Machine-learning estimates for possibly hypothetical materials:

Al0.6Si0.34B0.06O0.68N0.66 glass | ML-r2SCAN (remark: a learned potential made the glass) | low-frequency dielectric constant: 8.5
AgAsS2 (P-1, no. 2), (11-1) face | ML-BEEF-vdW, on RPBE's structures | OH adsorption energy (BEEF-vdW): 0.78 eV
SrHfSnS5 (P1) | ML-HSE06 | ion-clamped dielectric constant: 6.27
Li4AlIn2Fe2Rh2Au7 (P4/nmm, no. 129) | ML-r2SCAN | elastic shear modulus: 33.3 GPa
AgAlSePo (Pna21), Ti on Al's site | an ML model of the study of a defect (r2SCAN+rVV10, against HSE06's band edges, with one trapped carrier's self-interaction removed) (remark: further charges may be stable) | defect formation enthalpy at mid-gap EF under the growth conditions most favourable to the defect: 1.24 eV
TlLiTiF6 (Cc) | ML-r2SCAN+U+rVV10 | hole effective mass mh*: 4.2 m_0
Gd2MnO2Se2 (P-4m2) | ML-HSE06 | estimated E_gap: 3.08 eV
Cs3Sr12YSc2As12 (C2/c) | ML-r2SCAN | low-frequency dielectric constant: 13.8